These calculated values have been blurred a little, so none is exact.

With the approximate DFT-HSE06 functional, the site-energy difference ΔE (In$_{0.5}$Ga$_{0.5}$P interior − GaAs interior) for C in place of As or P at the interface of In0.5Ga0.5P on GaAs(001) (1.56×10¹⁴ per cm²) works out to 0.3 eV.
This section concerns the C-doped Co Σ3(111) grain boundary (tight substitutional site, 4-fold cell), whose energy of segregation per defect in approximate r2SCAN (VASP, cutoff ev: 450, mesh ang: 32) is 0.7 eV.
This section concerns a $\mathrm{Ca_{Hf}}$-$\mathrm{Ca_{Hf}}$ pair in m-hafnium oxide (remark: the host may rearrange around Ca_Hf–Ca_Hf(0); the host may rearrange around Ca_Hf(0)), whose binding energy E$_{b}$ (positive means attraction) for $\mathrm{Ca_{Hf}}^{0}$ + $\mathrm{Ca_{Hf}}^{0}$ → ($\mathrm{Ca_{Hf}}$–$\mathrm{Ca_{Hf}}$)$^{0}$ in approximate PBE0 is 0.67 eV.
The value we adopt for the approximate DFT-HSE06 binding energy E$_{b}$ (positive means attraction) for neutral pair from neutral constituents of a $\mathrm{S_{P}}$-$\mathrm{O_{P}}$ pair in InP (indium phosphide) (remark: the host may rearrange around O_P–S_P(0)) is about 0.74 eV.
If approximate DFT-HSE06 is used for a $\mathrm{Va_{Ga}}$-$\mathrm{N_{As}}$ pair in GaAs (gallium arsenide) (remark: v_Ga can rearrange into a lower defect), the resulting binding energy E$_{b}$ (positive means attraction) for neutral pair from neutral constituents is 0.5 eV.
The approximate DFT-r2SCAN result for the single-vacancy formation energy of Pt migration by the vacancy mechanism in Ir (Fm-3m, fcc, on Ir's site, paired with a vacancy of Ir) is 1.80 eV.
Approximate r2SCAN (VASP, relaxed, force limit: 0.01, k points: 4, spin orbit: False) puts the change in electron Schottky barrier height for Sb substituting for Ge in plane 3 at the interface of amorphous Ti$_{0.33}$(Si,Ge)0.67 on Si$_{0.5}$Ge$_{0.5}$ (site 4, with 1 Ti, 1 Ge and 3 Si neighbors, sample 4) at about -0.31 eV.
